O₅SiSr₃ in I4/mcm, (112) face, from the bulk band edges by ML-hybrid DFT (HSE06) → VBM depth below vacuum 3.35 eV
Mg2Cd3Ga10Sn5P20 in P222, (011) surface, from the bulk band edges by ML-hybrid DFT (HSE06) → VBM depth below vacuum 5.45 eV
Sm4As2S3 in P-3m1, (0001) surface, from the bulk band edges by ML-r2SCAN+rVV10 (remark: 4f levels left out) → VBM depth below vacuum 6.04 eV
CeMg2Mn2Sb2O12 in P1, (1-10) surface, from the bulk band edges by ML-hybrid DFT (HSE06) → VBM depth below vacuum 6.93 eV
Ga₁₀GeO₂₀Pb₃ in C2/m, (100) face, from the bulk band edges by ML-r2SCAN+rVV10 → VBM depth below vacuum 6.10 eV
N₂O₈SrTl₄ in P2₁, (112) face, from the bulk band edges by ML-hybrid DFT (HSE06) → VBM depth below vacuum 5.75 eV
AgIrF6 in I-4m2, (112) surface, from the bulk band edges by ML-DFT (r2SCAN) → VBM depth below vacuum 7.63 eV
Ca₂Nb₂O₇ in C2/m, (010) face, from the bulk band edges by ML-hybrid DFT (HSE06) → VBM depth below vacuum 7.04 eV
FNSi in R3m, (0001) face, from the bulk band edges by ML-DFT (r2SCAN) → VBM depth below vacuum 8.70 eV
FrO₁₂P₄Sm in P-3m1, (11-21) face, from the bulk band edges by ML-hybrid DFT (HSE06) (remark: 4f levels left out) → VBM depth below vacuum 9.01 eV
BaHfS₃ in P4/mbm, (100) face, from the bulk band edges by ML-DFT (r2SCAN) → VBM depth below vacuum 6.14 eV
BiO₆RuSb in P-31c, (10-12) face, from the bulk band edges by ML-DFT (r2SCAN) → VBM depth below vacuum 5.41 eV
Mg4TlGaSe7 in P63/mmc, (10-11) surface, from the bulk band edges by ML-DFT (r2SCAN) → VBM depth below vacuum 5.60 eV
CsYZnTe3 in Cmcm, (010) surface, from the bulk band edges by ML-hybrid DFT (HSE06) → VBM depth below vacuum 3.04 eV
BeFe4O7 in P63/m, (10-11) surface, from the bulk band edges by ML-r2SCAN+U → VBM depth below vacuum 6.54 eV
F₁₁Fr₄NpO₅Ti₃ in P-1, (011) face, from the bulk band edges by ML-hybrid DFT (HSE06) → VBM depth below vacuum 5.89 eV